| formula | symmetry | case | method | ionization energy [eV] |
|---|---|---|---|---|
| Zn2La2O5 | P-3m1 | (01-13) facet | ML-DFT-r2SCAN | 4.9 |